Neural-network predictions for known or invented materials:

[ML-DFT-r2SCAN] trigonal Ti9C2O4 [P-3c1]: Re ε_r at 633 nm wavelength = 2.5
[ML-DFT-r2SCAN] Ba3Pd2Al9 [Immm]: Re ε_r at 633 nm wavelength = -0.8
[ML-DFT-r2SCAN] triclinic HfRhCoCr [P1]: Re ε_r at 633 nm wavelength = 5.2
[ML-DFT-r2SCAN] ScMoNi6 [Pmm2]: Re ε_r at 633 nm wavelength = -0.5
[ML-DFT-r2SCAN] tetragonal FeGdSi [P4/nmm]: Re ε_r at 633 nm wavelength = 2.3
[ML-DFT-r2SCAN] tetragonal Al4CoSc2Si2 [I4/mmm]: Re ε_r at 633 nm wavelength = 5.9
[ML-DFT-r2SCAN] orthorhombic Hf6Au5 [Immm]: Re ε_r at 633 nm wavelength = -1.9
[ML-DFT-r2SCAN] trigonal Fe12Ga2CrO3 [P-3m1]: Re ε_r at 633 nm wavelength = -0.5
[ML-DFT-r2SCAN] triclinic PdIr2Co10Ti4 [P-1]: Re ε_r at 633 nm wavelength = 3.6
[ML-DFT-r2SCAN] rhombohedral Ga2Co3V3 [R3m]: Re ε_r at 633 nm wavelength = 14.9
[ML-DFT-r2SCAN] tetragonal YScAs [P4/nmm]: Re ε_r at 633 nm wavelength = 3.5
[ML-DFT-r2SCAN] cubic Pt2NbMg [Fm-3m]: Re ε_r at 633 nm wavelength = -2.0